Surrogate-model predictions

{"formula": "RuAl(110) on KBr(110) (rock salt structure)", "xc": "ML-estimated r2SCAN+rVV10", "remark": "this method failed a lab check: a work of adhesion's change between two substrates", "separation work [J/m2]": 0.51}